ML-DFT-r2SCAN gives RbTeSbO6 (R-3) a bulk elastic modulus of 56 GPa. ML-DFT-r2SCAN gives crystalline Nb3YN4 on an a-HfO2 substrate, interfacial oxygen 7 nm⁻² (remark: a learned potential made the glass) a work of separation with slabs frozen at the interface geometry of 4.37 J m-2. ML-DFT-r2SCAN predicts that ZnBi2C3O10 (R3) (remark: without LO-TO splitting) has a highest phonon wavenumber at q = 0 (without LO–TO splitting) of 1407 cm^-1. ML-DFT-r2SCAN gives CrRhAs (Pnma) a plasma energy of 1.42 eV. ML-DFT-r2SCAN predicts that K3NpO3 (P-1) has a me* of 0.69 m0. ML-DFT-r2SCAN predicts that N in hcp Co at 550 K has an intergranular segregation free energy of -0.53 eV. ML-r²SCAN+rVV10 predicts that H5C4N2ClO4 (P3) has a mh* of 7.2 m0. ML-DFT-HSE06 predicts that BaCaAl4O8 (Imm2) has a predicted E_gap of 6.32 eV.